ML-HSE06 predicts that potassium yttrium double sulfate (R-3) has a predicted minimum direct energy gap of 7.8 eV.
ML-HSE06 gives Cu<sub>3</sub>VS<sub>4</sub> (Fmm2) a predicted minimum direct energy gap of 1.8 eV.